gallium(010) on a WC-terminated ditungsten carbide (110) substrate by ML-r2SCAN+rVV10 (remark: this method failed a lab check) => ideal work of separation 3.03 J/m^2
ruthenium(0001) on a beryllium aluminate (100) substrate by ML-r2SCAN+rVV10 (remark: this method failed a lab check) => ideal work of separation 1.72 J/m^2
AgMg(110) on ZrSiO4(100) (zircon structure) by ML-r2SCAN+rVV10 (remark: this method failed a lab check) => ideal work of separation 0.98 J/m^2
CuPd(110) on a lithium fluoride (001) substrate by ML-r2SCAN+rVV10 (remark: this method failed a lab check) => ideal work of separation 0.46 J/m^2
Nb(110) on MgWO4(010) (wolframite structure) by ML-r2SCAN+rVV10 (remark: this method failed a lab check) => ideal work of separation 1.48 J/m^2
Al3Sc(111) on Nb2O5(111) (B-type pentoxide structure) by ML-r2SCAN+rVV10 (remark: this method failed a lab check) => ideal work of separation 1.43 J/m^2
Pb(001) on B2O3(01−11) (trigonal boria structure) by ML-r2SCAN+rVV10 (remark: this method failed a lab check) => ideal work of separation 0.20 J/m^2
lead(001) on a calcium fluoride (111) substrate by ML-r2SCAN+rVV10 (remark: this method failed a lab check) => ideal work of separation 0.24 J/m^2